junction between β-Al0.75In0.5Ga0.75O3 and β-(AlxGa1−x)2O3 (x = 0.625) on a (−201) β-Al0.5Ga1.5O3 substrate | an ML model of a dielectric-dependent hybrid with spin–orbit coupling (remark: this method failed a lab check) | electron barrier from the first layer into the second: 0.93 eV
a-Si20Sb29Te9Se42 (at.%) | an ML model of a learned potential | density: 4.33 g/cm³